crystal & symmetry & case & theory & remark & result \\
\hline
(110) tetragonal Sb$_{12}$SiTe$_{20}$ surface & I$\bar{4}$, no. 82 & - & ML-DFT (r2SCAN) & - & ionization potential 4.92 eV \\
tetragonal Ta$_{2}$Se (001) contact to cubic CaTe (100) & - & - & ML-r2SCAN+rVV10 with HSE06 band edges & this method failed a lab check & electron barrier 1.16 eV \\
hexagonal PdTe (10$\bar{1}$0) contact to tetragonal Cu$_{2}$ZnGeSe$_{4}$ (001) & - & - & ML-r2SCAN+rVV10 with HSE06 band edges & this method failed a lab check & electron barrier 0.43 eV \\
amorphous Co$_{56}$P$_{5}$Ta$_{39}$ & - & - & ML-DFT (r2SCAN) & a learned potential made the glass & formation energy -0.05 eV/atom \\
rhombohedral Cs$_{3}$In$_{3}$S$_{8}$Sn & R$\bar{3}$m, no. 166 & - & ML-DFT (r2SCAN) & - & mean electron mass 0.45 electron masses \\
(102) orthorhombic As$_{4}$Co$_{6}$Hf surface & P2$_{1}$2$_{1}$2, no. 18 & - & ML-DFT (r2SCAN) & - & adsorption energy of O by r2SCAN -1.28 eV \\
SrZr$_{0.75}$Sn$_{0.25}$O$_{3}$–KNbO$_{3}$ heterointerface, strained to KNbO$_{3}$ (001) & - & - & an ML model of a dielectric-dependent hybrid+SOC & this method failed a lab check & hole barrier from the first layer into the second -0.52 eV \\
LaLuO$_{3}$–PbHf$_{0.75}$Ti$_{0.25}$O$_{3}$ heterointerface, strained to SrZr$_{0.5}$Hf$_{0.5}$O$_{3}$ (001) & - & - & an ML model of a dielectric-dependent hybrid+SOC & this method failed a lab check & hole barrier from the first layer into the second -0.45 eV \\
YPdGe2 & R-3m & - & ML-DFT (PBEsol) & - & energy of formation -0.76 eV per atom \\
PbFCl-type BaHBr (001) grown on tetragonal RbN$_{3}$ (100) & - & - & ML-r2SCAN+rVV10 with HSE06 band edges & - & valence offset (film less substrate) 0.60 eV \\
triclinic C$_{20}$H$_{40}$CuN$_{6}$O$_{6}$ & P$\bar{1}$, no. 2 & - & ML-hybrid DFT (HSE06) & - & estimated band gap 3.83 eV \\
tetragonal Au$_{2}$Ge$_{3}$MgPd$_{4}$ & P$\bar{4}$m2, no. 115 & - & ML-DFT (r2SCAN) & - & bulk modulus 130 GPa \\
monoclinic GePb$_{3}$Se$_{6}$Sr$_{2}$ & C2/m, no. 12 & - & ML-r2SCAN+rVV10 & - & energy of formation -1.14 eV per atom \\
(101) monoclinic Ag$_{3}$LiS$_{2}$ surface & P2$_{1}$/c, no. 14 & - & ML-DFT (r2SCAN) & - & surface energy 0.39 J/m² \\
BeAl9BO16 & R3m & - & ML-hybrid DFT (HSE06) & - & electronic permittivity 2.89 \\
rhombohedral Li$_{2}$O$_{11}$Ta$_{4}$ & R$\bar{3}$c, no. 167 & migration of the oxygen vacancy, ion charge: -2, path: the easiest & ML-r2SCAN on a learned potential's paths & - & migration barrier 0.79 eV \\